We used a machine-learned model to estimate what the named method would give for every value below; these are not calculations or measurements. Some random noise has been added.

Based on surrogate r2SCAN, the bulk-to-interface transfer energy (dopant energy at the best interface site minus that in the semiconductor) for In on a host lattice site placed at the VB (relaxed from COD 2107291)-on-Ge(001) interface (remark: an idealized interface) is estimated at -1.23 eV.
Density functional theory with surrogate r2SCAN puts the segregation energy (best interface site versus semiconductor bulk, negative values favour pile-up) for a substitutional Bi atom placed at the amorphous Sn0.6Zn0.4O1.6-on-Si(001) interface (remark: an idealized interface; a learned potential made the glass) at about -1.9 eV.
Next is a pair of adjacent defects in silicon comprising an interstitial Mn atom and a single Ni interstitial, where surrogate HSE06 puts the pairing energy (isolated neutral defects minus neutral pair, positive if bound) at 1.2 eV.
Surrogate r2SCAN | the Cu(111)-on-Ti-ended Ti2SC(0001) (211 MAX structure) interface carrying H at a dose of 1.1e15 cm^-2 (remark: not checked against measurements) | interfacial work of separation (both surfaces relaxed, impurity retained by the one that binds it more strongly) | 1.7 J/m²
For a system consisting of a single Se3V defect in silicon, the surrogate HSE06 total binding energy (fully separated minus clustered, neutral charge states throughout) is about 8.33 eV.
When Ba(110) bonded to TiC(110) (rock salt structure) with S at 3.8 atoms per nm² in between (remark: not checked against measurements) is treated with surrogate r2SCAN, the relaxed separation work is about 1.9 J/m2.
Checked the surrogate HSE06 defect-pair binding energy (all species neutral, positive for attraction) for a defect pair in θ-Al2O3 with an extra Au atom between lattice sites next to interstitial vanadium and got about 1.6 eV.
Turning to the Ni(111)/Ti-ended 312 MAX-type Ti3AlC2(0001) interface with 6.2e14 atoms/cm² of N (remark: this method has passed no lab check, and failed one on pairs that react), the surrogate r2SCAN+rVV10 relaxed work of separation amounts to 3.8 J/m².
Surrogate HSE06 sequential binding energy (energy with which the preformed neutral cluster holds one further neutral interstitial) for Si (Fd-3m) containing the Mn_i defect attached to the dopant-decorated vacancy Te2V: about 2.08 eV.
The surrogate r2SCAN dopant segregation energy (positive if the dopant prefers the semiconductor interior to every interface site) for an extra S atom between lattice sites at the junction of Pd3P (relaxed from COD 1539070) and SiGe(001) (remark: an idealized interface) is -3.1 eV.
Property: neutral-interstitial binding energy; system: germanium containing an interstitial Ti atom attached to a cluster of two Se substituted next to a vacancy; surrogate HSE06 value: 1.87 eV.
With exchange and correlation described by surrogate r2SCAN, the work of separation (relaxed separated slabs minus the joined interface, per unit area, with the impurity on its preferred side) for RuAl(110) on YOF(0001) (rhombohedral oxyfluoride structure) with O at 1/3 monolayer coverage trapped beneath the film (remark: not checked against measurements) is 0.47 J/m2.
Surrogate HSE06 puts the neutral binding energy (referenced to the two isolated neutral defects, positive if pairing is favoured) for the nearest-neighbour pair of Re at a site normally held by Si and B at an interstitial site in silicon at 2.8 eV.
With surrogate HSE06, the association energy (energy released on pairing, with all species neutral) for a defect pair in cuprite Cu2O with an interstitial C atom next to the P_O substitutional defect is 0.6 eV.
In this work, the defect binding energy (pair and separate parts all uncharged, positive means bound) for one Bi atom in place of a host Ti atom as a nearest neighbour of one Cu atom in an interstitial position in TiO2 (P42/mnm) at the surrogate HSE06 level is 0.4 eV.
